Wherever a method is named below, the value is a machine-learned estimate of what it would give, not a calculation or measurement. Some random noise has been added.

For Cr on Ge's site next to Y on Ge's site in zinc-blende SiGe (F-43m, an ordered alloy), ML-DFT-HSE06 gives the binding energy (positive if they attract) (between neutral defects) as 1.44 eV.
At the ML-DFT-r2SCAN level, the bulk-to-interface transfer energy (dopant energy at the best interface site minus that in the semiconductor) for substitutional antimony on the Si site at the SrO/SiGe(100) interface (remark: an idealized interface; a learned potential made the glass) is -0.5 eV.
For a niobium–boron defect pair (Nb(i)–B(i)) in Si, the binding energy of the complex (neutral defects, positive means attraction) expected from ML-DFT-HSE06 is 1.9 eV.
In ML-DFT-HSE06, the association energy (neutral defects, energy cost of separating the pair) associated with the F–In complex (F$_{i}$–In$_{Ge}$) in diamond-cubic germanium (No. 227) is 1.3 eV.
At the ML-DFT-HSE06 level, the binding energy E_b for neutral pair from neutral constituents (energy cost of separating the pair) for substitutional Bi on the La site neighboring substitutional P on the O site (Bi_{La}–P_{O}) in rhombohedral lanthanum aluminium oxide (R-3c) is 3.4 eV.
Method: ML-r2SCAN+rVV10; property: relaxed separation energy per unit area; structure: Pd₂Si(0001) covered first with phosphorus at 5.5 atoms per nm² and then with Ir(001) (remark: this method has passed no lab check, and failed one on pairs that react); value: 2.5 J m-2.
For a system consisting of a defect pair of interstitial cobalt and interstitial hafnium in θ-aluminum(III) oxide, the ML-DFT-HSE06 E_bind (energy released on pairing) for neutral pair from neutral constituents is 2.49 eV.
Estimated binding energy (positive if they attract) (between neutral defects) for the Ca-Zr pair (Ca_Ge–Zr_Ge) in diamond-cubic germanium (ML-DFT-HSE06): 2.67 eV.
As for a pair made of gallium on a lattice site and boron in an interstitial position in diamond-cubic Ge (Fd-3m), the binding energy (positive if they attract) (between neutral defects) with ML-DFT-HSE06 comes out at 0.8 eV.
In this work, the complex binding energy (neutral pair from neutral constituents, energy cost of separating the pair) for a vacancy–Re defect pair (V_Ge–Re_Ge) in zinc-blende Si0.5Ge0.5 (F-43m, long-range-ordered alloy) at the ML-DFT-HSE06 level is 0.00 eV.
Applied to the Na interstitial adjacent to substitutional Sr (Na_i–Sr_Si) in diamond cubic Si, ML-DFT-HSE06 gives the pair binding energy (energy released on pairing) for neutral pair from neutral constituents as about 2.2 eV.
Within ML-DFT-HSE06, the binding energy of the complex (neutral defects, positive means attraction) for an oxygen-on-sulfur substitution neighboring fluorine at an interstitial site (O_S–F_i) in 2H-MoS2 (#194) comes to 0.6 eV.
The value we adopt for the ML-DFT-r2SCAN relaxed interfacial work of separation of the Ga(010)/MgF₂(100) boundary decorated with 14.3 hydrogen atoms per square nanometre (remark: not checked against measurements) is 0.2 J m-2.
With the ML-DFT-HSE06 functional, the association energy for neutral defects (> 0 is attractive) for the (Bi_Mg–Fe_i) defect complex in B1 MgO works out to 2.5 eV.
The ML-DFT-HSE06 value of the incremental binding energy (separate cluster and interstitial minus the combined complex, all neutral) for the complex formed when interstitial carbon joins a dopant-vacancy complex of composition Ga4V in germanium is about 5.5 eV.
